Note: every value here is a machine-learned estimate of the named method's result; none was calculated or measured. Some random noise has been added.

The estimated r²SCAN value of the interface segregation energy (referenced to the dopant inside the semiconductor, negative if the best interface site attracts it) for the tungsten interstitial at the interface between CoSi₂ and Ge(111) (remark: an idealized interface) is -4.0 eV.
We consider a single silver interstitial sitting between the NiSi₂ (fluorite type) film and the Ge(110) surface (remark: an idealized interface), for which the estimated r²SCAN dopant segregation energy (positive if the dopant prefers the semiconductor interior to every interface site) is about -1.30 eV.
The predicted segregation energy (final minus initial energy as the dopant leaves the semiconductor interior for the best interface site) for substitutional bismuth on the Ge site at the interface between Lu₃Si₅ (AlB2 type with ordered vacancies) and Ge(110) (remark: an idealized interface), using estimated r²SCAN, is -1.17 eV.
With exchange and correlation described by estimated r²SCAN, the solute segregation energy (energy with the dopant at its preferred interface site less that with it in the semiconductor) for a single nitrogen interstitial placed at the amorphous Zr₀.₉Al₀.₁O₁.₉₅-on-Si(001) interface (remark: an idealized interface; a learned potential made the glass) is about -0.9 eV.
The segregation energy (best interface site versus semiconductor bulk, negative values favour pile-up) obtained with estimated r²SCAN for sulfur on the Si sublattice at the junction of amorphous Dy₀.₆Hf₀.₄O₁.₇ and SiGe₃(001) (remark: an idealized interface; a learned potential made the glass) is about -2.45 eV.
